1. BaCaPCl in R3m: ML-r2SCAN+rVV10 formation enthalpy -1.95 eV per atom
2. Zr5Ru6Sb in Immm: ML-r2SCAN meta-GGA formation enthalpy -0.65 eV per atom